compound & space group & functional & result \\
\hline
barium molybdate & Cmcm, No. 63 & ML-r2SCAN & high-frequency relative permittivity 3.1 \\
RbTlAg2Cl4 & I222, No. 23 & ML-HSE06 & high-frequency relative permittivity 3.5 \\
SrCaMgP2 & Amm2, No. 38 & ML-r2SCAN & high-frequency relative permittivity 7.1 \\
CsBaVO4 & Pnma, No. 62 & ML-HSE06 & high-frequency relative permittivity 3.2 \\
MgBi2Te3Se & P1 & ML-HSE06 & high-frequency relative permittivity 16 \\
LaTiClF6 & P4/nmm, No. 129 & ML-r2SCAN and HSE06 & high-frequency relative permittivity 2.6 \\
Ba3LiIn4Au3S11 & Cmcm, No. 63 & ML-r2SCAN & clamped-ion permittivity ε_∞ computed with the r2SCAN functional 6.5 \\
SrNa2TiS4 & I222, No. 23 & ML-HSE06 & high-frequency relative permittivity 4.5 \\
Ni2GaSbO6 & R3, No. 146 & ML-r2SCAN & clamped-ion permittivity ε_∞ computed with the r2SCAN functional 4.6 \\
TlYS2 & R-3m, No. 166 & ML-r2SCAN & clamped-ion permittivity ε_∞ computed with the r2SCAN functional 6.6 \\
Li2ZnNb4O12 & P1 & ML-r2SCAN & clamped-ion permittivity ε_∞ computed with the r2SCAN functional 5.0 \\
Rb4Mn3Zn2Ag6Te10 & P-1 & ML-r2SCAN+rVV10 and HSE06 & high-frequency relative permittivity 6.5 \\
CdLa2S4 & P-3m1, No. 164 & ML-HSE06 & high-frequency relative permittivity 5.5 \\
Cr2SnO4 & Pmma, No. 51 & ML-r2SCAN & high-frequency relative permittivity 6.0 \\
Mg2Cd3OS4 & P2_1, No. 4 & ML-r2SCAN & clamped-ion permittivity ε_∞ computed with the r2SCAN functional 4.6 \\
AgCa(SO4)F & P2_1/m, No. 11 & ML-HSE06, on the structure from r2SCAN+U & electronic contribution to the relative permittivity at the HSE06 level 2.6 \\
LiBiSe2 & Pnma, No. 62 & ML-r2SCAN & high-frequency relative permittivity 9 \\
CrMo2BO6 & Pnma & ML-HSE06 & high-frequency relative permittivity 5.4 \\
Ba3Sc2O5F2 & I4_1, No. 80 & ML-HSE06 & high-frequency relative permittivity 3.5 \\
sodium cadmium phosphate & Pna2_1, No. 33 & ML-HSE06 & high-frequency relative permittivity 2.6 \\
SrHf(MoO4)3 & P2_12_12, No. 18 & ML-r2SCAN & high-frequency relative permittivity 3.4 \\
Ca2ZrMoO6 & Cmmm & ML-HSE06 & high-frequency relative permittivity 4.6 \\
LiAlS2 & R-3c & ML-r2SCAN & clamped-ion permittivity ε_∞ computed with the r2SCAN functional 5.3 \\
Cu2Ti2SnO8 & C2/m, No. 12 & ML-r2SCAN+U and HSE06 & high-frequency relative permittivity 4.6 \\